Machine-learning estimates, not calculations

Crystal	Theory	Remark	Work of separation [J/m²]
hexagonal Zr(10-10)/rhombohedral Al2O3(01-12) interface	estimated r2SCAN+rVV10	this method failed a lab check: work of separation	2.07
cubic HfN(100)/rhombohedral BaTiF6(10-10) interface	estimated r2SCAN+rVV10	this method failed a lab check: work of separation	1.37